melt-quenched amorphous Al-La-Si-O (cation ratio Al:La:Si = 64:18:18)
functional: ML-HSE
remark: a learned potential made the glass
predicted band gap including tail states: 5.46 eV

KUO4 (P21/c)
functional: ML-r²SCAN
effective mass of holes: 3.3 m₀

MnGdSbO6 (P312, No. 149)
functional: ML-r2SCAN+U
conduction-band effective mass: 5.6 m₀

MnIr2Sb (Fm-3m, No. 225)
functional: ML-r²SCAN
bulk modulus B0: 212 GPa

AuAg2Mg(113) (P4/mmm, No. 123)
functional: ML-r²SCAN
work function: 4.23 eV

Ce3AmZr4O14 (Cc)
functional: ML-HSE
electronic dielectric constant: 4.46

SnSe2 (I-42d), neutral Sn vacancy, Sn-rich
functional: ML-r2SCAN+rVV10
defect formation enthalpy ΔHf: 2.29 eV

CuTl2LiS2 (Ibam, No. 72)
functional: ML-r2SCAN+rVV10
bulk modulus B0: 34.8 GPa

NaCl-type HfO
functional: ML-r²SCAN
predicted Eg: 0.00 eV

TbTlTe4 (P4/nbm, No. 125)
functional: ML-r2SCAN and r2SCAN+rVV10
static relative permittivity: 21.1

La2CaAs2O7 (R32, No. 155)
functional: ML-r²SCAN
static relative permittivity: 14.4

SrGa2Pt3 (P4/mmm), (001) surface
functional: ML-RPBE
hydrogen adsorption energy calculated with the RPBE functional: -0.13 eV